Estimates, from a fitted model

Columns: ML-estimated forbidden gap [eV]; ML-estimated thermal conductivity [W/mK]; ML-estimated ΔH_f [eV per atom]; ML-estimated bulk modulus [GPa]
Ca2SmTaO6 4.52, 2.2, -3.48, 145
tetragonal In2VAsO8 (I-4m2) 3.45, 4.9, -1.91, 122
CrPS2Se 1.12, 3.5, -0.54, 35.4
Ga4KBr6 3.10, 0.66, -1.05, 14.5
CeLaV2O8 2.12, 3.1, -3.18, 111
Tb4TeSe4O4 1.46, 1.7, -2.58, 76
Zn0.9Mg0.1S 3.67, 6.6, -1.11, 75
Ge(SO3)2 5.79, 4.8, -1.43, 20.5